a-Te<sub>0.37</sub>Se<sub>0.34</sub>Ge<sub>0.29</sub>
functional: ML-r2SCAN with HSE06's shift
remark: a learned potential made the glass; this method failed a lab check
predicted Tauc gap: 0.88 eV

amorphous Hf96Al4 oxide
functional: ML-r2SCAN with HSE06's shift
remark: a learned potential made the glass; this method failed a lab check
predicted Tauc gap: 5.48 eV

a-Sb<sub>0.5</sub>S<sub>0.34</sub>Ag<sub>0.16</sub>
functional: ML-r2SCAN with HSE06's shift
remark: a learned potential made the glass; this method failed a lab check
predicted Tauc gap: 0.53 eV

amorphous Zr17Te71Se12
functional: ML-r2SCAN with HSE06's shift
remark: a learned potential made the glass; this method failed a lab check
predicted Tauc gap: 0.78 eV

amorphous Sn66Mg26Al5Y3 oxide
functional: ML-r2SCAN with HSE06's shift
remark: a learned potential made the glass; this method failed a lab check
predicted Tauc gap: 2.75 eV

a-Sb<sub>0.69</sub>S<sub>0.17</sub>Ge<sub>0.09</sub>Te<sub>0.05</sub>
functional: ML-r2SCAN with HSE06's shift
remark: a learned potential made the glass; this method failed a lab check
predicted Tauc gap: 0.27 eV

a-Si<sub>0.64</sub>Pb<sub>0.19</sub>B<sub>0.17</sub>O<sub>1.72</sub>
functional: ML-r2SCAN with HSE06's shift
remark: a learned potential made the glass; this method failed a lab check
predicted Tauc gap: 5.02 eV

a-Sn<sub>0.56</sub>Ga<sub>0.26</sub>W<sub>0.18</sub>O<sub>2.05</sub>
functional: ML-r2SCAN with HSE06's shift
remark: a learned potential made the glass; this method failed a lab check
predicted Tauc gap: 3.39 eV

a-Ta<sub>0.7</sub>Nb<sub>0.12</sub>Al<sub>0.11</sub>Hf<sub>0.07</sub>O<sub>2.35</sub>
functional: ML-r2SCAN with HSE06's shift
remark: a learned potential made the glass; this method failed a lab check
predicted Tauc gap: 4.55 eV

a-Se<sub>0.35</sub>Te<sub>0.28</sub>Ga<sub>0.19</sub>Al<sub>0.18</sub>
functional: ML-r2SCAN with HSE06's shift
remark: a learned potential made the glass; this method failed a lab check
predicted Tauc gap: 1.40 eV

amorphous tantalum scandium oxynitride (Sc/(Ta+Sc) = 0.06, N/(N+O) = 0.07)
functional: ML-r2SCAN with HSE06's shift
remark: a learned potential made the glass; this method failed a lab check
predicted Tauc gap: 4.18 eV

a-Se<sub>0.69</sub>Ge<sub>0.11</sub>S<sub>0.11</sub>As<sub>0.09</sub>
functional: ML-r2SCAN with HSE06's shift
remark: a learned potential made the glass; this method failed a lab check
predicted Tauc gap: 1.71 eV